Surrogate-model predictions (not first-principles results):

Compound; Symmetry; Case; Functional; Remark; Result
orthorhombic Sc11Ir4In9; #65; -; ML-DFT-r2SCAN; -; real part of the dielectric function at 633 nm 1.0
Pd(111) on TaC(001) (rock salt structure); -; -; ML-r2SCAN+rVV10; -; interfacial separation 2.20 Å
Sb (0001) coating on Hf-terminated SrHfO3 (101); -; -; ML-r2SCAN+rVV10; -; interfacial separation 2.68 Å
cubic P3IS2; #214; -; ML-DFT-r2SCAN; -; vibrational Helmholtz energy A_vib at 200 K 21.0 meV atom⁻¹
monoclinic MgZn3O4; #8; point defect H_i, at the defect's most favorable μ limit; ML-r2SCAN with HSE06 band edges; further charges may be stable; formation energy at the VBM for charge state +1 -0.91 eV
tetragonal K2CoGeS4; #121; -; ML-r2SCAN+rVV10; -; cohesive energy 3.81 eV per atom
Ca6YGa3Cu2; P-4m2; -; ML-DFT-r2SCAN; -; reflectance at the dip 45.2 %
tetragonal Ni4Pd4Ag; #139; -; ML-DFT-r2SCAN; -; interband part of Im ε(ω) at a photon energy of 2 eV 17.8